formula  space group  functional  result
Cu2GePdO5  C2/c  ML-r2SCAN+U  stiffness coefficient c33 206 GPa
Mn2PbO4  Imma, no. 74  ML-r2SCAN+U  bulk modulus 124 GPa
CaCuSeF  P4_2/nmc, no. 137  ML-r²SCAN  stiffness coefficient c13 52 GPa
NaScSe2  R-3m, no. 166  ML-r2SCAN+rVV10  gap to the next-higher conduction band 1.68 eV